# Estimates from a network trained on simulations for possibly hypothetical materials (not calculations)

Formula	Space group	Theory	Remark	Result
CsCu4(AsO4)3	I-42d, #122	ML-HSE06	-	predicted band gap 3.80 eV
ordered AlZnTeMo0.5W0.5O8	I-4, #82	ML-r2SCAN	-	r2SCAN-calculated ε_inf 4.48
InP/AlAs0.6875Sb0.3125 on In0.25Al0.75Sb(001)	-	ML-HSE06 with spin–orbit coupling	this method failed a lab check	valence band offset Ev(InP) − Ev(AlAs0.6875Sb0.3125) -0.24 eV
NaNdMg6S8	R3m, #160	ML-r2SCAN	-	lattice contribution to the thermal conductivity at room temperature (directional average, single isotope per element, r2SCAN + BTE) 7.7 W/(m·K)
(111)-oriented Y3BO6 surface	Cmc21, #36	ML-r2SCAN	-	surface formation energy 1.09 J m-2
NaBr(100) (Fm-3m)/Ru(10-11) (P63/mmc)	-	ML-r2SCAN+rVV10	this method failed a lab check	interfacial work of separation 0.86 J m-2
(0001)-oriented TaNCl surface	R-3m, #166	ML-r2SCAN+rVV10	-	WF 4.60 eV
(100)-oriented Fe3Al2 surface	P42/mnm, #136	ML-r2SCAN	-	surface formation energy 1.94 J m-2